Surrogate-model predictions

{"formula": "Ru (0001) on top of SrAg5 (0001)", "xc": "ML-predicted r²SCAN+rVV10", "work of separation [J/m2]": 2.89}